Predictions of a model fitted to DFT for real and hypothetical materials (not simulated directly).

When tetragonal WSi2 (001) grown on orthorhombic Ca3SiO (100) is calculated with ML-r²SCAN+rVV10 (remark: this method failed a lab check), the work of separation per unit area is 1.44 J/m².